Estimated by a model fitted to DFT

monoclinic HfO2 (space group P2_1/c, no. 14), Cd–In defect pair (Cd(Hf)–In(Hf)) / ML-estimated HSE / binding energy (positive if they attract) (Cd_Hf(0) + In_Hf(0) → Cd_Hf–In_Hf(0)) 0.77 eV
AlN (space group P63mc), Fe migration by the vacancy mechanism, wurtzite, on Al's site, paired with a vacancy of Al, charge -1 / ML-r²SCAN / migration barrier 2.7 eV